Values estimated by a neural network for possibly hypothetical materials (not calculations)

When the SrMoO3 (110)–Co (0001) interface is calculated with ML-r²SCAN+rVV10 (remark: this method failed a lab check), the angle of contact is 102 °.

When Rh(001) on Mo-ended Mo3Si(001) (A15 structure) is calculated with ML-r²SCAN+rVV10 (remark: this method failed a lab check), the angle of contact is 48 °.